Approximate values: calculated results with some random noise added.

Approximate r²SCAN predicts the metastable E(0/+) - E_VBM for N on O's site next to N on O's site in monoclinic ZrO2 (P21/c) to be about 1.7 eV.
The approximate r²SCAN number for the metastable E(-/0) - E_VBM of a vacancy–strontium defect pair (VAl–SrLa) in rhombohedral perovskite AlLaO3 (remark: the host may rearrange around Sr_La–v_Al(0)) is about 0.78 eV.
Density functional theory with approximate HSE06 puts the metastable E(-/0) - E_VBM for a scandium–aluminum defect pair (ScTi–AlTi) in tetragonal TiSrO3 (I4/mcm) (remark: sensitive to the host's soft mode; the perfect host can distort, which the reference lacks; the host may rearrange around Al_Ti–Sc_Ti(0)) at about 0.75 eV.
The approximate HSE06 prediction for the metastable E(3+/4+) - E_VBM of C on O's site next to Mo on In's site in bixbyite In2O3 (Ia-3) (remark: a level of C_O–Mo_In may be missing) is 0.47 eV.
Q: What is the approximate r²SCAN metastable E(+/2+) - E_VBM for a vacancy on the selenium sublattice (VSe) in zinc blende ZnSe (F-43m)? A: about 1.5 eV.
Density functional theory with approximate r²SCAN puts the metastable E(0/+) - E_VBM for Ta on Hf's site next to interstitial H in HfO2 (Pca21) at about 2.22 eV.
The value we adopt for the approximate HSE06 metastable E(0/+) - E_VBM of a vacancy–sulfur defect pair (VP–SP) in zinc blende GaP (remark: the host may rearrange around S_P–v_P(0); S_P–v_P can rearrange into a lower defect) is 0.24 eV.
